Q: What does ML-r²SCAN+rVV10 give for ordered Sr$_3$As$_{0.5}$P$_{1.5}$ (P2$_1$/c, no. 14)?
A: The shear modulus G is 15 GPa.

Q: What does ML-r²SCAN+U give for Ba$_2$AlNbO$_6$ (barium aluminum niobate) (Pmc2$_1$, no. 26)?
A: The estimated E$_g$ is 3.3 eV.

Task: estimate the ML-r2SCAN meta-GGA result for amorphous Y36Si27La24Ta13 oxide (remark: a learned potential made the glass).
Answer: formation energy -3.5 eV per atom

Q: What does ML-r²SCAN+U give for LiVF$_4$·2H$_2$O(11-1) surface (C2/c, no. 15) (from the bulk band edges)?
A: The ionization potential (IP) is 5.5 eV.

Q: What does ML-r²SCAN+rVV10 with HSE06 band edges give for the PbSe (100)/cubic La$_2$O$_3$ (110) interface?
A: The E$_v$(film) - E$_v$(substrate) is 2.2 eV.

Task: estimate the ML-r²SCAN with HSE06's shift result for amorphous Mg-doped WO$_3$ (19 cation % Mg) (remark: a learned potential made the glass; this method failed a lab check).
Answer: estimated optical band gap E$_g$ from the Tauc plot 4.2 eV

Q: What does ML-r²SCAN+rVV10 with HSE06 band edges give for an O self-interstitial (O$_{\mathrm{i}}$) in BiAs$_2$PO$_6$ (Pmc2$_1$, no. 26) (remark: further charges may be stable)?
A: The ε(1+/0) − E$_v$ is 0.8 eV.

Q: What does ML-r²SCAN+rVV10 with HSE06 band edges give for Ca on Ba's site in BaYAgSe3 (Cmcm) (remark: further charges may be stable)?
A: The ε(1+/0) − E$_v$ is 0.0 eV.

Task: estimate the ML-r2SCAN meta-GGA result for a ScNiSi/BAs (001) stack.
Answer: specific interface energy γ$_i$ 0.6 J/m^2

Task: estimate the ML-r2SCAN meta-GGA result for In$_5$Gd$_3$O$_{12}$ (R-3, no. 148).
Answer: bulk modulus B$_0$ 157 GPa

Q: What does ML-r²SCAN+D4 give for W$_2$Mo$_3$V$_3$Sc$_2$Se$_{16}$S$_{24}$ (P2$_1$, no. 4)?
A: The shear modulus G is 11 GPa.

Task: estimate the ML-r²SCAN+rVV10 result for the Re$_3$Se$_4$Cl bilayer (remark: this method failed a lab check).
Answer: work of separation 0.34 J/m^2

Task: estimate the ML-r²SCAN and r²SCAN+rVV10 result for AgYBr$_4$ (C2/m, no. 12).
Answer: static relative permittivity 7

Task: estimate the ML-r2SCAN meta-GGA result for ScHf2Co2 (R3m).
Answer: bulk modulus B$_0$ 119 GPa

Q: What does ML-HSE06 hybrid DFT give for K3Ag3As2 (R-3m)?
A: The estimated E$_g$ is 1.7 eV.

Task: estimate the ML-r2SCAN meta-GGA result for Au$_3$Pt$_2$Ca$_8$(111) surface (Cmmm, no. 65).
Answer: surface energy per unit area 0.6 J/m^2

Task: estimate the ML-r²SCAN with HSE06 band edges result for a ZrGa/H-terminated diamond (100) stack (remark: this method failed a lab check).
Answer: electron Schottky barrier 4.7 eV

Q: What does ML-r²SCAN+rVV10 give for amorphous aluminum-germanium-selenium (26 at.% Al, 25 at.% Ge and 49 at.% Se) (remark: a learned potential made the glass)?
A: The mass density (ρ) is 4.2 g/cm3.

Task: estimate the ML-r²SCAN+rVV10 result for a film of SrTiO$_3$ (100) on c-BN (100) (remark: this method failed a lab check).
Answer: work of separation 2.9 J/m^2

Task: estimate the ML-r²SCAN+rVV10 result for a film of Al (100) on Mo$_3$Ge (100), fit 3 (remark: this method failed a lab check).
Answer: work of separation 3.6 J/m^2

Q: What does ML-r2SCAN meta-GGA give for Y9Sc2TeS9 (Immm)?
A: The intrinsic resistivity at 300 K is 53 μΩ cm.

Q: What does ML-r2SCAN meta-GGA give for an amorphous SiO$_2$/HfO$_2$ stack with an oxide layer whose cations are 50% terbium and 50% thulium (remark: a learned potential made the glass; this method failed a lab check; the HfO2 is largely crystalline)?
A: The shift in threshold voltage is -0.33 V.

Task: estimate the ML model of a dielectric-dependent hybrid+SOC result for the LaGa$_{0.25}$Sc$_{0.75}$O$_3$–SrZr$_{0.25}$Sn$_{0.75}$O$_3$ heterointerface, strained to Ba$_{0.5}$Ca$_{0.5}$SnO$_3$ (001) (remark: this method failed a lab check).
Answer: E$_v$(first layer) - E$_v$(second layer) 0.6 eV

Q: What does ML-r2SCAN meta-GGA give for TaUCe$_2$N$_6$ (P2$_1$/c, no. 14)?
A: The bulk modulus B$_0$ is 203 GPa.

Q: What does ML-r2SCAN meta-GGA give for Ge in Cu at 550 K?
A: The grain boundary segregation free energy is -0.4 eV.

Q: What does ML-HSE06 hybrid DFT give for Al$_2$SiO$_5$ (Cmcm, no. 63)?
A: The static relative permittivity is 10.

Q: What does ML-r2SCAN meta-GGA give for Mg$_5$Ge (R32, no. 155)?
A: The intrinsic resistivity at 300 K is 14 μΩ cm.

Q: What does ML-r²SCAN+rVV10 give for amorphous Ge32S54Te14 (remark: a learned potential made the glass)?
A: The E is 18 GPa.

Task: estimate the ML-r²SCAN+rVV10 result for Ca3NbP3O (Pnma) (at 300 K).
Answer: monoisotopic lattice thermal conductivity 5 W/m-K

Q: What does ML-r²SCAN+rVV10 give for amorphous Si67Al33 oxynitride with 32% N (remark: a learned potential made the glass)?
A: The formation energy is -2.3 eV per atom.

Task: estimate the ML-r²SCAN with HSE06 band edges result for a Rb self-interstitial (Rb$_{\mathrm{i}}$) in SrRbAs (P4/nmm, no. 129) (at the allowed chemical potentials that minimize its formation energy) (remark: further charges may be stable).
Answer: ΔH$_f$ (E$_F$ = E$_{VBM}$ + E$_g$/2) 0.2 eV

Q: What does ML-r2SCAN meta-GGA give for an amorphous SiO$_2$/HfO$_2$ stack with an oxide layer whose cations are 75% cerium and 25% carbon (remark: a learned potential made the glass; this method failed a lab check; the HfO2 is largely crystalline)?
A: The shift in threshold voltage is -0.55 V.